# ML estimates for possibly hypothetical materials

compound  symmetry  functional  λ × ρ_0 [×10⁻¹⁶ Ω m²]
Ta3Mn2Ni2Pt4F4  P4/mmm, No. 123  ML-DFT-r2SCAN  24.9
Y4SiSb2S  P2/m, No. 10  ML-r2SCAN+rVV10  63.9